These calculated values have been blurred a little, so none is exact

θ-Al2O3, pair made of a substitutional magnesium impurity at the aluminum site and an aluminum vacancy defect; approximate DFT-HSE06 (remark: Mg_Al–v_Al(+2) can rearrange into a lower defect; the host may rearrange around Mg_Al–v_Al(+2); the host may rearrange around Mg_Al–v_Al(+1); Mg_Al–v_Al can rearrange into a lower defect); transition level above valence band (+2/+1) 0.43 eV
zincite (OZn), substitutional tin impurity at the zinc site; approximate DFT-HSE06 (remark: at or just beyond a band edge in HSE06); transition level above valence band (+1/0) 2.45 eV
o-HfO2 (space group No. 29), pair made of a substitutional lanthanum impurity at the hafnium site and a substitutional nitrogen impurity at the oxygen site; approximate DFT-HSE06 (remark: La_Hf–N_O(+4) has rearranged away from the named sites; La_Hf–N_O(+4) may not be converged); transition level above valence band (+4/+2) 1.09 eV
cubic O3Sc2, pair made of a substitutional zirconium impurity at the scandium site and a scandium vacancy defect; approximate DFT-HSE06 (remark: the host may rearrange around Zr_Sc–v_Sc(+2); the host may rearrange around Zr_Sc–v_Sc(+1)); transition level above valence band (+2/+1) 0.51 eV
β-N4Si3, pair made of a substitutional oxygen impurity at the nitrogen site and antisite silicon on the nitrogen sublattice; approximate DFT-HSE06; transition level above valence band (+2/0) 2.63 eV
diamond cubic Si (space group No. 227), pair made of a substitutional aluminum impurity and an iron interstitial defect; approximate DFT-HSE06; transition level above valence band (+1/0) 0.26 eV
zinc-blende AsGa, pair made of a substitutional magnesium impurity at the gallium site and a gallium vacancy defect; approximate DFT-HSE06 (remark: Mg_Ga–v_Ga can rearrange into a lower defect); transition level above valence band (-3/-4) 1.63 eV
hexagonal GaN, pair made of a substitutional sulfur impurity at the nitrogen site and a nitrogen interstitial; approximate DFT-HSE06 (remark: the host may rearrange around S_N–N_i(+2)); transition level above valence band (+2/+1) 0.66 eV
beta-Ga2O3, pair made of a substitutional nitrogen impurity at the oxygen site and a substitutional nitrogen impurity at the oxygen site; approximate DFT-HSE06; transition level above valence band (0/-2) 3.87 eV
GaSb-I, pair made of a substitutional tellurium impurity at the antimony site and an antimony vacancy defect; approximate DFT-HSE06 (remark: Te_Sb–v_Sb(0) can rearrange into a lower defect; the host may rearrange around Te_Sb–v_Sb(0); Te_Sb–v_Sb can rearrange into a lower defect); transition level above valence band (0/-2) 0.89 eV
Cu2O (space group No. 224), pair made of a substitutional chlorine impurity at the oxygen site and a hydrogen interstitial defect; approximate DFT-HSE06; transition level above valence band (+1/0) 0.01 eV
N2OSi2 (space group No. 36), antisite oxygen on the nitrogen sublattice; approximate DFT-HSE06; transition level above valence band (+1/-1) 4.26 eV
2H-MoS2 (space group P63/mmc), P on S's site next to a vacancy of Mo; approximate DFT-HSE06 (remark: P_S–v_Mo(+1) can rearrange into a lower defect; P_S–v_Mo(0) can rearrange into a lower defect; P_S–v_Mo can rearrange into a lower defect; at or just beyond a band edge in HSE06); transition level above valence band (+1/0) -0.35 eV
zinc-blende SZn (space group No. 216), pair made of a sulfur vacancy defect and a sulfur vacancy defect; approximate DFT-HSE06; transition level above valence band (+4/+2) 0.58 eV
wurtzite AlN, pair made of a substitutional carbon impurity at the nitrogen site and a substitutional oxygen impurity at the nitrogen site; approximate DFT-HSE06; transition level above valence band (0/-2) 5.53 eV
HfO4Zr (space group No. 7), pair made of a substitutional aluminum impurity at the hafnium site and a substitutional lanthanum impurity at the hafnium site, chemically ordered alloy; approximate DFT-HSE06 (remark: the host may rearrange around Al_Hf–La_Hf(+1); the host may rearrange around Al_Hf–La_Hf(0)); transition level above valence band (+1/0) 0.62 eV